Output of a DFT surrogate for possibly hypothetical materials (not first-principles results):

When Fr2CaAt4 (I4/mmm) is calculated with ML-r²SCAN+rVV10, the valence-band separation E_v1 − E_v2 is 0.001 eV. We ran ML-r2SCAN on AsClHg₂ (No. 122) and found that its valence-band separation E_v1 − E_v2 is 0.006 eV. We ran ML-r2SCAN on F₆FrLiPt (No. 163) and found that its valence-band separation E_v1 − E_v2 is 0.000 eV. We ran ML-r²SCAN+rVV10 on Cs₂Ge₂Te₅ (No. 15) and found that its valence-band separation E_v1 − E_v2 is 0.001 eV. When C16H14Cl2V2O2 (P-1) is calculated with ML-r²SCAN+rVV10, the valence-band separation E_v1 − E_v2 is 0.014 eV. When Ag₂MnO₆Te (No. 182) is calculated with ML-r²SCAN+U, the valence-band separation E_v1 − E_v2 is 0.021 eV. When C₁₅H₁₅Br₂Ag₂F₃O₃ (No. 14) is calculated with ML-r²SCAN+rVV10, the valence-band separation E_v1 − E_v2 is 0.001 eV. When alpha-BaO₈P₂Ti is calculated with ML-r2SCAN, the valence-band separation E_v1 − E_v2 is 0.073 eV. When Al₂BiO₈Sb (No. 65) is calculated with ML-r2SCAN, the valence-band separation E_v1 − E_v2 is 0.580 eV. When Zn4SiHg3As10 (Cm) is calculated with ML-r2SCAN, the valence-band separation E_v1 − E_v2 is 0.155 eV. We ran ML-r²SCAN+rVV10 on Ra2CuO2Cl (R-3m) and found that its valence-band separation E_v1 − E_v2 is 0.002 eV. When FrMgS₃Sc (No. 63) is calculated with ML-r²SCAN+rVV10, the valence-band separation E_v1 − E_v2 is 0.011 eV.